Estimates for ideal, clean interfaces

[ML-r2SCAN+rVV10] monoclinic MoO2(010) on a fcc Ni(111) substrate: separation work = 1.81 J m⁻²
[ML-r2SCAN+rVV10] rhombohedral BaSnF6(11-20) on a trigonal Tm2O2S(0001) substrate: separation work = 0.78 J m⁻²
[ML-r2SCAN+rVV10] cubic Co2MnGa(110) on a hexagonal Ta4AlC3(0001) substrate: separation work = 4.79 J m⁻²
[ML-r2SCAN+rVV10] rhombohedral Bi(01-12) on a cubic Ir(111) substrate: separation work = 2.6 J m⁻²
[ML-r2SCAN+rVV10] tetragonal CuAu(110) on a tetragonal TiGa3(112) substrate: separation work = 2.54 J m⁻²
[ML-r2SCAN+rVV10] C2/m CoGe(100) on R-3c AlF3(01-12) (remark: this method failed a lab check: work of separation): separation work = 0.39 J m⁻²
[ML-r2SCAN+rVV10] orthorhombic BiTi8O7(010) on a tetragonal TaMoN(001) substrate: separation work = 1.99 J m⁻²
[ML-r2SCAN+rVV10] hexagonal YGa2(0001) on a rhombohedral Ti8C5(0001) substrate: separation work = 3.88 J m⁻²